Wherever a method is named below, the value is a machine-learned estimate of what it would give, not a calculation or measurement. Some random noise has been added.

Our ML-predicted r2SCAN+rVV10 estimate of the relaxed separation work for the In(101)/BaWO4(001) (scheelite structure) interface with Al at 2/3 monolayer coverage (remark: this method failed a lab check: a work of adhesion's change between two substrates) is 0.69 J/m2.
The ML-predicted r2SCAN value of the dopant segregation energy (best interface site relative to the semiconductor interior, negative if the interface is preferred) for an interface between ScRu and Ge(001) containing the Al interstitial (remark: an idealized interface) is about -2.56 eV.
If ML-predicted HSE06 is used for Si (Fd-3m) containing Mn occupying one Si site and Pt at an interstitial site as nearest neighbours, the resulting pair binding strength (energy by which the neutral pair lies below its separate neutral constituents) is 3.2 eV.
The defect-pair binding energy that ML-predicted HSE06 assigns to Cl occupying one O site with Pd occupying one La site as its nearest neighbour in LaAlO3 (remark: all defects neutral) is 2.4 eV.
Method: ML-predicted HSE06; property: defect binding energy (pair and separate parts all uncharged, positive means bound); structure: the nearest-neighbour pair of the Be-on-Si substitution and Ru on the Si sublattice in Si (Fd-3m); value: about 0.6 eV.
Turning to a cluster of one As and three Ga substituted next to a vacancy in germanium, the ML-predicted HSE06 overall cluster binding energy (all species neutral, positive when more stable than the fully separated parts) amounts to 2.95 eV.
Going by ML-predicted r2SCAN, the bulk-to-interface segregation energy for the B-on-Si substitution at an interface site in the Y5Ge3/Si(111) stack (remark: an idealized interface) should be -0.8 eV.
The segregation energy (final minus initial energy as the dopant leaves the semiconductor interior for the best interface site) that ML-predicted r2SCAN assigns to one Ag atom in an interstitial position in the interfacial region of Y3Si5 (AlB2 type with ordered vacancies)/SiGe(001) (remark: an idealized interface) is -2.0 eV.
What does ML-predicted r2SCAN give for the dopant segregation energy of Bi at a site normally held by Si at the SiGe(001) face beneath a layer of HfGe (FeB type) (remark: an idealized interface)? -0.8 eV.
Based on ML-predicted HSE06, the binding energy (separated minus paired, all defects neutral) for a complex of the Zr interstitial and Y on the Si sublattice at nearest-neighbour separation in orthorhombic Si2N2O is estimated at about 6.22 eV.
In ML-predicted HSE06, the defect-pair binding energy (all species neutral, positive for attraction) associated with the first-neighbour pair formed by one Mo atom in an interstitial position and Ru occupying one Ti site in TiO2 (P42/mnm) is 3.66 eV.
As for a substitutional C atom at the buried interface of VSi2 (CrSi2 type)-covered Si(110) (remark: an idealized interface), the segregation energy (dopant energy at the best interface site minus that inside the semiconductor) with ML-predicted r2SCAN comes out at -0.9 eV.
The trap binding energy (last interstitial only, all species neutral, positive if trapped) for the defect in silicon made by adding interstitial H to the dopant-decorated vacancy B4V, according to ML-predicted HSE06, is 2.8 eV.
We report the ML-predicted HSE06 binding energy (drop in energy from two distant neutral defects to one neutral pair) for an interstitial Li atom next to Ag at a site normally held by Si in silicon as 1.2 eV.
The ML-predicted HSE06 functional places the pair binding strength (energy by which the neutral pair lies below its separate neutral constituents) for one Ni atom in place of a host W atom directly beside Si occupying one W site in bulk 2H-WS2 at 1.4 eV.
Within ML-predicted r2SCAN, the bulk-to-interface segregation energy for substitutional Se on the Si site placed at the Zr-on-Si(111) interface (remark: an idealized interface) comes to about -2.92 eV.
